Learned estimates of DFT results (not first-principles results):

GaVS$_{4}$ (space group I$\bar{4}$) was studied in ML-r²SCAN (remark: without LO-TO splitting), where its highest zone-center phonon equals 473 cm⁻¹.
Within ML-r²SCAN+rVV10, RbMgBr$_{3}$ (space group Pm$\bar{3}$m) (remark: without LO-TO splitting) is found to have a highest zone-center phonon of 218 cm⁻¹.
AgPtF5 (space group C2/c) was studied in ML-r²SCAN (remark: without LO-TO splitting), where its highest zone-center phonon equals 599 cm⁻¹.
Within ML-r²SCANh, SrBiAlTiO6 (space group R3) (remark: without LO-TO splitting) is found to have a highest zone-center phonon of 801 cm⁻¹.
Sr$_{8}$Gd$_{3}$MgGa$_{16}$Ge$_{12}$ (space group Pc) was studied in ML-r²SCAN (remark: without LO-TO splitting), where its highest zone-center phonon equals 261 cm⁻¹.
Within ML-r²SCAN, RhNi2Ge2 (space group I4/mmm) (remark: without LO-TO splitting) is found to have a highest zone-center phonon of 278 cm⁻¹.
Within ML-r²SCAN, Ba3YN3 (space group P63/m) (remark: without LO-TO splitting) is found to have a highest zone-center phonon of 529 cm⁻¹.
Within ML-r²SCAN+rVV10, Sc2Al3In2Ga3Te15 (space group P21) (remark: without LO-TO splitting) is found to have a highest zone-center phonon of 346 cm⁻¹.
Within ML-r²SCANh, Tl3NbO7 (space group P-1) (remark: without LO-TO splitting) is found to have a highest zone-center phonon of 778 cm⁻¹.
Within ML-r²SCAN, AgCu(BF$_{4}$)$_{2}$ (space group P$\bar{3}$m1) (remark: without LO-TO splitting) is found to have a highest zone-center phonon of 1092 cm⁻¹.
Within ML-r²SCAN+U, Ac$_{2}$Zn$_{2}$O$_{5}$ (space group Pnma) (remark: without LO-TO splitting) is found to have a highest zone-center phonon of 611 cm⁻¹.
Within ML-r²SCAN+rVV10, Ba$_{5}$OSe$_{4}$ (space group Immm) (remark: without LO-TO splitting) is found to have a highest zone-center phonon of 250 cm⁻¹.